Crystal  Space group  System  Method  Remark  Result
interface between Ag(111) and Mg-ended KMgF<sub>3</sub>(001)  -  -  ML-r2SCAN+rVV10  this method failed a lab check  work of separation W<sub>sep</sub> 0.5 J m-2
Mg<sub>3</sub>ZnS<sub>4</sub>  P-43m  (100) face  ML-DFT (r2SCAN)  -  γ<sub>surf</sub> 0.9 J m-2
NaVOF<sub>4</sub>·H<sub>2</sub>O  Pna2<sub>1</sub>  neutral fluorine vacancy defect (Va<sub>F</sub>), at the F-rich extreme  ML-DFT (r2SCAN)  -  E<sub>form</sub> 3.5 eV
Sn7S8  P-1  -  ML-DFT (r2SCAN)  without LO-TO splitting  highest phonon wavenumber at q = 0 (without LO–TO splitting) 293 cm^-1
Ti(0001) on ZrSiO4(100) (zircon structure)  -  -  ML-r2SCAN+rVV10  this method failed a lab check  work of separation W<sub>sep</sub> 2.0 J m-2
Cr<sub>3</sub>Ta<sub>8</sub>O<sub>24</sub>  Pmm2  -  ML-r2SCAN+U  -  Drude plasma frequency 1.3 eV
Zr<sub>4</sub>Ti<sub>2</sub>PdS<sub>16</sub>  C2/m  (51-1) face, from the bulk band edges  ML-r2SCAN+rVV10  -  VBM depth below vacuum 5.8 eV
SrSnTeO<sub>6</sub>  P312  scandium on the strontium site (ScSr), at the chemical potential limit most favorable to the defect  ML-r2SCAN with HSE06 band edges  further charges may be stable  midgap formation energy 1.4 eV
R3m RbIO<sub>3</sub>(11-20) on top of Fd-3m Ge(110), coincidence cell 2  -  -  ML-r2SCAN+rVV10 with HSE06 band edges  -  valence band offset ΔE<sub>v</sub> (positive if lower in Ge) -3.1 eV
O solute in Ag at 600 K  -  -  ML-DFT (r2SCAN)  -  ΔG<sub>seg</sub> (bulk → GB) -0.4 eV
Mg<sub>2</sub>LaGa<sub>5</sub>  Pbam  -  ML-DFT (r2SCAN)  -  estimated energy band gap 0.0 eV
amorphous SiO2/HfO2 with an oxide layer of 50% Dy and 50% Gd  -  -  ML-DFT (r2SCAN)  a learned potential made the glass; this method failed a lab check; the HfO2 is largely crystalline  ΔV<sub>th</sub> -0.42 V
La<sub>2</sub>MnSe<sub>4</sub>  Fd-3m  (111) face  ML-r2SCAN+rVV10  -  γ<sub>surf</sub> 0.7 J m-2
P6<sub>3</sub>/mmc MoS<sub>2</sub>(0001) on top of Pm-3m TlBr(110)  -  -  ML-r2SCAN+rVV10 with HSE06 band edges  -  valence band offset ΔE<sub>v</sub> (positive if lower in TlBr) 0.1 eV
KTa<sub>0.25</sub>Sb<sub>0.75</sub>O<sub>3</sub>/KTa<sub>0.5</sub>Nb<sub>0.5</sub>O<sub>3</sub> heterostructure, (001) orientation, at the in-plane lattice constant of SrHfO<sub>3</sub>  -  -  an ML model of a dielectric-dependent hybrid + SOC  this method failed a lab check  conduction band offset ΔE<sub>c</sub> (positive if lower in KTa<sub>0.25</sub>Sb<sub>0.75</sub>O<sub>3</sub>) 0.9 eV
RuRhSb<sub>6</sub>  C2/m  (110) face  ML-DFT (r2SCAN)  -  γ<sub>surf</sub> 0.9 J m-2
a-GeAsS (atomic ratio Ge:As:S = 27:19:54)  -  -  ML-r2SCAN+D3  a learned potential made the glass  formation energy -0.2 eV/atom
BeGa<sub>2</sub>O<sub>4</sub>  Fd-3m  (100) face  ML-DFT (r2SCAN)  -  VBM depth below vacuum 6.7 eV
amorphous Sr71Si17Ta12 oxide  -  -  ML-DFT (r2SCAN)  a learned potential made the glass  estimated bandgap energy with band tails included 3.7 eV
interface between PtSn and Si(100), with Te segregation  -  -  ML-DFT (r2SCAN)  -  interface energy E<sub>int</sub> 0.6 J m-2
VO(OH)2  C2/c  -  ML-r2SCANh  -  ε<sub>∞</sub> 3.8
amorphous CoMoNb alloy (atomic ratio Co:Mo:Nb = 53:40:7)  -  -  ML-DFT (r2SCAN)  a learned potential made the glass  formation energy 0.2 eV/atom
lanthanum sesquisulfide  Ia-3  phosphorus on the sulfur site (PS), at the chemical potential limit most favorable to the defect  ML-r2SCAN with HSE06 band edges  further charges may be stable  midgap formation energy 1.4 eV
Fd-3m Lu<sub>2</sub>Ti<sub>2</sub>O<sub>7</sub>(110) on top of P4<sub>2</sub>/mnm CoF<sub>2</sub>(100)  -  -  ML-r2SCAN+rVV10 with HSE06 band edges  -  valence band offset ΔE<sub>v</sub> (positive if lower in CoF<sub>2</sub>) -0.2 eV